Estimates for ideal, clean interfaces

ML-estimated r2SCAN+rVV10 run on Nb3B4(001) covered by IrO2(101) finished: work of separation W_sep = 5.09 J/m²
ML-estimated r2SCAN+rVV10 run on ZnSb(010) covered by CuAlSe2(101) finished: work of separation W_sep = 0.5 J/m²
ML-estimated r2SCAN+rVV10 run on P21212 Pd7Se4(110) on I4/mmm Sr2TiO4(110) (remark: this method failed a lab check: work of separation) finished: work of separation W_sep = 1.05 J/m²
ML-estimated r2SCAN+rVV10 run on Pt6Si5(001) covered by PdAs2(110) finished: work of separation W_sep = 2.16 J/m²